crystal; symmetry; case; method; remark; result
WFeBiO6; #12; at T = 300 K; ML-r2SCAN+U; -; isotopically pure lattice thermal conductivity 2.3 W/(m K)
Ge/AlAs0.25P0.75 on Si(001); -; -; ML-HSE06 + SOC; this method failed a lab check; hole barrier from the first layer into the second 1.7 eV